Estimates, from a fitted model

# ML-estimated band gap [electron volts]; ML-estimated average atomic volume [Å³]; ML-estimated polycrystalline Young's modulus [GPa]; ML-estimated Debye temperature θ_D [K]; ML-estimated hardness [GPa]
ZnSc1.98Cr0.02S4: 2.04 20.6 89 370 4.16
SeF4: 5.94 15.68 17.9 180 1.07
RbPCu2S4: 2.98 21.3 61 300 2.95
tetragonal Bi0.57Y0.43VO4 [No. 141]: 2.63 13.85 108 360 5.1
BaCu2Ge0.27Sn0.73Se4: 1.60 25.9 54 220 2.27
PH10C3I: 4.94 12.39 10.3 200 1.13
Ga5NaS8: 3.40 21.9 51 280 3.49
In0.6Al0.4N: 2.38 13.14 203 510 10.8